ML-r2SCAN+rVV10 gives a rhombohedral B$_{13}$C$_{2}$(0001)/rhombohedral SnSb$_{2}$Te$_{4}$(0001) stack (remark: this method failed a lab check) a work of separation of 1.25 J m-2.
ML-r2SCAN+rVV10 gives a tetragonal Bi$_{2}$OS$_{2}$(001)/cubic LaRu$_{2}$(100) stack (remark: this method failed a lab check) a work of separation of 2.34 J m-2.
ML-r2SCAN+rVV10 gives a cubic ThN(100)/cubic PbSe(111) stack (remark: this method failed a lab check) a work of separation of 1.36 J m-2.
ML-r2SCAN+rVV10 gives a tetragonal NbP(001)/InSe(0001) [P6$_{3}$/mmc] stack (remark: this method failed a lab check) a work of separation of 1.97 J m-2.